At the ML-DFT-r2SCAN level, the (102) face of perovskite InCrO$_{3}$ shows a H$_{2}$O adsorption energy (r2SCAN) of -1.23 eV. According to ML-DFT-r2SCAN, the (100) face of Bi7 Co1 Zr3 (space group Pnma, orthorhombic) has a meta-GGA (r2SCAN) adsorption energy for *H of -0.18 eV.